formula & space group & case & method & result \\
\hline
Sn$_{2}$Ir$_{3}$Y & R3m & - & ML-HSE06 & predicted energy band gap 0.0 eV \\
Ca$_{2}$Si$_{3}$S$_{8}$ & R$\bar{3}$m & (10$\bar{1}$7) surface & ML-r²SCAN+rVV10 & γ$_{surf}$ 0.4 J/m^2 \\
MgFeHfO4 & P41 & - & ML-r²SCAN+U & m$_{h}$ 28 m_0 \\
Au5Ta12O30 & P321 & - & ML-r2SCAN & predicted energy band gap 0.0 eV \\